# A fitted model's guesses (not calculations)

Calculations on the GaAsSb (Sb fraction 0.3125)/In0.5Al0.4375Ga0.0625As interface, pseudomorphic on InP(001) with ML-HSE06+SOC (remark: this method failed a lab check) yield a conduction band offset of In0.5Al0.4375Ga0.0625As with respect to GaAs0.6875Sb0.3125 of 0.1 eV. With ML-HSE06+SOC, we obtain for the GaSb/In0.625Ga0.375As0.5625Sb0.4375 interface, pseudomorphic on In0.75Al0.25As(001) (remark: this method failed a lab check) a conduction band offset of In0.625Ga0.375As0.5625Sb0.4375 with respect to GaSb of -0.7 eV. With ML-HSE06+SOC, we obtain for the AlAsSb (Sb fraction 0.625)/In0.75Ga0.25As0.5P0.5 interface, pseudomorphic on InAs0.25P0.75(001) (remark: this method failed a lab check) a conduction band offset of In0.75Ga0.25As0.5P0.5 with respect to AlAs0.375Sb0.625 of -0.8 eV. With ML-HSE06+SOC, we obtain for the InGaAs (In fraction 0.4375)/In0.375Al0.3125Ga0.3125P interface, pseudomorphic on GaP(001) (remark: this method failed a lab check) a conduction band offset of In0.375Al0.3125Ga0.3125P with respect to In0.4375Ga0.5625As of 0.3 eV. With ML-HSE06+SOC, we obtain for the InAlN (In fraction 0.375)/In0.0625Al0.3125Ga0.625N interface, pseudomorphic on In0.125Ga0.875N(0001) (remark: this method failed a lab check) a conduction band offset of In0.0625Al0.3125Ga0.625N with respect to In0.375Al0.625N of 0.5 eV. With ML-HSE06+SOC, we obtain for GaAs0.4375P0.5625/In0.125Al0.875As on GaP0.8125Sb0.1875(110) (remark: this method failed a lab check) a conduction band offset of In0.125Al0.875As with respect to GaAs0.4375P0.5625 of -0.5 eV. With ML-HSE06+SOC, we obtain for the Ge/Al0.75Ga0.25As0.5P0.5 interface, pseudomorphic on GaAs(110) (remark: this method failed a lab check) a conduction band offset of Al0.75Ga0.25As0.5P0.5 with respect to Ge of 0.0 eV. With ML-HSE06+SOC, we obtain for the InGaAs (In fraction 0.3125)/Al0.4375Ga0.5625As0.1875P0.8125 interface, pseudomorphic on Al0.3125Ga0.6875As(001) (remark: this method failed a lab check) a conduction band offset of Al0.4375Ga0.5625As0.1875P0.8125 with respect to In0.3125Ga0.6875As of 0.3 eV. Calculations on GaAs/AlAs0.5625P0.4375 on Al0.125Ga0.875As(110) with ML-HSE06+SOC (remark: this method failed a lab check) yield a conduction band offset of AlAs0.5625P0.4375 with respect to GaAs of 0.0 eV. With ML-HSE06+SOC, we obtain for the Ge/SiGe (Ge fraction 0.4375) interface, pseudomorphic on GaAs(001) (remark: this method failed a lab check) a conduction band offset of Si0.5625Ge0.4375 with respect to Ge of -0.3 eV. With ML-HSE06+SOC, we obtain for the AlGaAs (Al fraction 0.6875)/AlAsP (P fraction 0.5) interface, pseudomorphic on GaP(001) (remark: this method failed a lab check) a conduction band offset of AlAs0.5P0.5 with respect to Al0.6875Ga0.3125As of -0.2 eV. Calculations on the AlAs/AlSb interface, pseudomorphic on GaAs(001) with ML-HSE06+SOC (remark: this method failed a lab check) yield a conduction band offset of AlSb with respect to AlAs of -0.1 eV. Calculations on the Hg0.5625Cd0.375Mg0.0625S/In0.1875Al0.0625Ga0.75As0.8125P0.1875 interface, pseudomorphic on GaAs(110) with ML-HSE06+SOC (remark: this method failed a lab check) yield a conduction band offset of In0.1875Al0.0625Ga0.75As0.8125P0.1875 with respect to Hg0.5625Cd0.375Mg0.0625S of 1.0 eV. Calculations on In0.5625Ga0.4375As/In0.1875Al0.8125Sb on InAs(110) with ML-HSE06+SOC (remark: this method failed a lab check) yield a conduction band offset of In0.1875Al0.8125Sb with respect to In0.5625Ga0.4375As of 1.3 eV. Calculations on Al0.5625Ga0.4375As/Ge on Si(001) with ML-HSE06+SOC (remark: this method failed a lab check) yield a conduction band offset of Ge with respect to Al0.5625Ga0.4375As of 0.0 eV. With ML-HSE06+SOC, we obtain for GaAs/AlAs0.625Sb0.375 on InP(001) (remark: this method failed a lab check) a conduction band offset of AlAs0.625Sb0.375 with respect to GaAs of 0.6 eV.